Approximate values from a learned model for real and hypothetical materials (not calculations).

ML-r2SCAN+rVV10 run on Ti3InN(100) grown on WB2(0001) finished: work function difference (film minus the substrate) = -1.43 eV
ML-DFT (r2SCAN) run on tetragonal Al4 Cu3 Sn1 Sr2 [P-4m2, no. 115] finished: imaginary permittivity ε″ at 633 nm = 16.6